Estimates from a network trained on simulations:

[ML-r²SCAN+rVV10] Sr3Ag2Ni2P4 in P-3m1, neutral Ag vacancy, Ag-rich: formation energy = 0.3 eV
[ML-r²SCAN] ordered Zr₂.₄Ti₃.₆OsC₇ in Imm2: bulk modulus = 264 GPa